Surrogate-model predictions

ML-estimated hybrid DFT (HSE06) run on 4H-SiC, pair made of a substitutional vanadium impurity at the Si site and a substitutional vanadium impurity at the Si site finished: binding energy (positive if they attract) (vanadium_Si(0) + vanadium_Si(0) → vanadium_Si–vanadium_Si(0)) = 0.48 eV
ML-predicted HSE06 run on silicon, B_Si-K_i complex finished: binding energy of the 0 complex = 0.35 eV
ML-HSE06 run on cubic GaAs, Cl substituting for As next to an As vacancy finished: association energy for Cl_As(+1) + v_As(-1) → Cl_As–v_As(0) = 0.97 eV
ML-HSE06 run on InGaZnO4 (P2/m), Ta-on-In substitution with a vacancy left by a missing O atom as its nearest neighbour, an ordered alloy finished: binding energy (positive if they attract) (Ta_In(+2) + v_O(0) → Ta_In–v_O(+2)) = -0.26 eV
ML-predicted HSE06 run on rutile GeO2, Sb substituting for Ge paired with a Ta_Ge substitution finished: binding energy (positive if they attract) (Sb_Ge(+1) + Ta_Ge(+1) + 2 e⁻ → Sb_Ge–Ta_Ge(0)) = -0.22 eV
ML-predicted HSE06 run on α-Al2O3, O_i interstitial beside a Be_Al substitution finished: binding energy of the complex formed via Be_Al(-1) + O_i(0) → Be_Al–O_i(-1) = 0.65 eV
surrogate HSE06 run on monoclinic HfO2 (P21/c), interstitial Cu beside a vacancy on the Hf site finished: complex binding energy for total charge -2 = 4.4 eV
estimated HSE06 run on wurtzite GaN, Br replacing a N atom paired with an Y atom occupying a Ga site finished: charge-conserving binding energy for Br_N(0) + Y_Ga(0) → Br_N–Y_Ga(0) = 0.09 eV
estimated HSE06 run on bixbyite In2O3, chromium interstitial beside iron on the indium site finished: binding energy (positive if they attract) (Fermi level at the conduction band's bottom) = 1.02 eV
ML-predicted HSE06 run on baddeleyite (ZrO2), complex of a single Ga atom replacing Zr and one Mn atom in place of a host Zr atom at nearest-neighbour separation finished: binding energy for E_F pinned at the host's own trapped hole's level = 0.1 eV
estimated HSE06 run on SiGe, ordered as zinc blende (the real alloy is random), Se substituting for Si adjacent to B on the Ge sublattice finished: binding energy (positive if they attract) (between neutral defects) = 1.18 eV
surrogate HSE06 run on BN (F-43m), nearest-neighbor pair of interstitial Co and Cl on the N site finished: complex binding energy with E_F at the conduction band's bottom = 1.66 eV
ML-estimated HSE06 run on zinc-blende ZnSe (F-43m), single Y atom replacing Zn with La substituting for Zn as its nearest neighbour finished: binding energy of the complex formed via La_Zn(+1) + Y_Zn(+1) → La_Zn–Y_Zn(+2) = -0.3 eV
ML-HSE06 run on germanium, Bi occupying one Ge site with the N_Ge substitutional defect as its nearest neighbour finished: binding energy (positive if they attract) (between neutral defects) = 1.69 eV
ML-estimated HSE06 run on β-Ga2O3, single O interstitial paired with substitutional Zn on the Ga site at nearest-neighbour distance finished: equilibrium binding energy at the host's own trapped hole's level = 0.43 eV
ML-HSE06 run on C (Fd-3m), one Na atom in an interstitial position next to Al on the C sublattice finished: binding energy (positive if they attract) (Fermi level at mid-gap) = 1.3 eV